Output of a DFT surrogate for real and hypothetical materials (not calculations).

ML-r²SCAN+rVV10 run on KZnAuS2 [Cmme] finished: enthalpy of formation = -0.9 eV per atom